compound, space group, method, rigidity modulus [GPa]
CoMgNi, #12, ML-r2SCAN, 58
CaIrNiSi₂, #194, ML-r2SCAN, 70